Surrogate-model predictions for possibly hypothetical materials (not simulated directly).

ML-r2SCAN run on Mg3 O7 Sn2 (I4/mmm, no. 139) finished: estimated direct band gap deformation potential ∂E_g,dir/∂ln V = -8.93 eV
ML-r2SCAN run on K2SiF6 (P-3m1) finished: universal anisotropy index A^U = 0.52
ML-r2SCAN run on CrGeON (P4/nmm) finished: reflectance (λ = 633 nm) = 45.4 %
ML-r2SCAN+U run on FrSbO2 (R-3) finished: estimated direct band gap deformation potential ∂E_g,dir/∂ln V = 0.44 eV
ML-r2SCAN+rVV10 run on HfOS (hafnium oxysulfide) (P4/nmm, no. 129) finished: theoretical density = 9.4 g/cc
ML-r2SCAN run on Al1 Ge1 Mn4 Mo1 (P1, no. 1) finished: saturation magnetisation μ_0M_s = 0.011 T
ML-r2SCAN run on Rh6 Sc1 W1 (P4/mmm, no. 123) (remark: probably metallic, and in good metals electrons carry most of the heat) finished: κ_L,min = 1.22 W/(m·K)
ML-r2SCAN+rVV10 shifted to the HSE06 gap run on Cs6BaCl8 (Fm-3m) finished: static index of refraction (electronic only) = 1.554